Task: estimate the ML-DFT (r2SCAN) result for rhombohedral Sc₉Ga₄Sn₈Pt₂₇ (R3m).
Answer: dip reflectivity R_dip 49.6 %

Q: What does ML-DFT (r2SCAN) give for tetragonal BaNi₂Mg₅ (I4/mmm)?
A: The dip reflectivity R_dip is 56.9 %.

Q: What does ML-DFT (r2SCAN) give for orthorhombic Cr₁₀Pd₄RuPt₂ (Cmce)?
A: The dip reflectivity R_dip is 54.0 %.

Q: What does ML-DFT (r2SCAN) give for tetragonal Ca₄AgIn₃ (P4/mmm)?
A: The dip reflectivity R_dip is 49.3 %.

Task: estimate the ML-DFT (r2SCAN) result for tetragonal CaRhAl₄Ta₂ (P4/mmm).
Answer: dip reflectivity R_dip 45.8 %

Q: What does ML-DFT (r2SCAN) give for Sn2Sc2Zn2O (I4/mmm)?
A: The dip reflectivity R_dip is 48.0 %.

Task: estimate the ML-r²SCAN+rVV10 result for hexagonal InPdSe₂ (P6₃/mmc).
Answer: dip reflectivity R_dip 34.2 %

Q: What does ML-r²SCAN+rVV10 give for tetragonal PrPdAgSb₂ (I-4m2)?
A: The dip reflectivity R_dip is 44.6 %.

Task: estimate the ML-DFT (r2SCAN) result for Au4Se (I4/m).
Answer: dip reflectivity R_dip 49.7 %

Task: estimate the ML-DFT (r2SCAN) result for monoclinic ZrMg₅In₇ (C2).
Answer: dip reflectivity R_dip 69.8 %

Task: estimate the ML-DFT (r2SCAN) result for tetragonal SrPdAu₄In (I-4m2).
Answer: dip reflectivity R_dip 53.8 %

Q: What does ML-DFT (r2SCAN) give for Sc2NiIr (Fm-3m)?
A: The dip reflectivity R_dip is 31.2 %.